Estimated by a model fitted to DFT

{"compound": "monoclinic ZrO2", "space_group": "P21/c", "system": "vacancy of Zr next to interstitial F", "method": "estimated HSE06", "binding energy Eb (EF = Ev + Eg/2, energy released on pairing) [eV]": 0.29}
{"compound": "4H-SiC", "space_group": "P63mc", "system": "interstitial H next to interstitial Mn", "method": "estimated HSE06", "binding energy Eb (H_i⁻¹ + Mn_i⁰ -> (H_i-Mn_i)⁻¹, energy released on pairing) [eV]": 0.74}
{"compound": "monoclinic HfO2", "system": "Ti_Hf–H_i complex", "method": "estimated HSE06", "remark": "shallow levels aren't counted", "E(0/−2) - E_VBM [eV]": 4.39}
{"compound": "beta-Ga2O3", "system": "Ni_Ga–F_i complex", "method": "surrogate HSE06", "remark": "shallow levels aren't counted", "E(0/−1) - E_VBM [eV]": 1.79}
{"compound": "ordered Hf0.5Zr0.5O2", "space_group": "Pc", "system": "Sc_Hf–v_Hf complex, modeled as an ordered alloy", "method": "estimated HSE06", "remark": "shallow levels aren't counted", "E(−3/−5) - E_VBM [eV]": 2.15}
{"compound": "alpha-quartz SiO2", "space_group": "P3_221", "system": "Zn_Si–v_O complex", "method": "surrogate HSE06", "binding energy Eb (Zn_Si⁻¹ + v_O⁰ -> (Zn_Si-v_O)⁻¹, energy released on pairing) [eV]": 3.25}
{"compound": "c-Si", "system": "Bi_Si–Sc_Si complex", "method": "ML-estimated HSE06", "binding energy Eb (neutral pair from neutral constituents, energy released on pairing) [eV]": 1.63}